Sn2TeS3 [#9]; ML-GW (G0W0 from r2SCAN); predicted energy gap 1.4 eV